Properties predicted by machine learning (not first-principles results):

wurtz-stannite Cu₂HgSiSe₄(110)/cubic ZnSe₂(100) heterostructure by ML-r²SCAN+rVV10 with HSE06 band edges -> valence offset (film less substrate) 0.03 eV
Li5HfMn4P5N4 [I4/mmm], (110) surface by ML-DFT (r2SCAN) -> work function 3.67 eV
NaBS₂ [I4̄2d] by ML-r²SCAN+rVV10 -> mean lattice thermal conductivity with one isotope of each element at 300 K by the Boltzmann equation in r2SCAN 2.45 W/(m K)
BaNiO3 [P63/mmc], Y on Ba's site, in the growth that favours it most by ML-r²SCAN with HSE06 band edges (remark: further charges may be stable) -> formation energy with Fermi level in mid gap 1.21 eV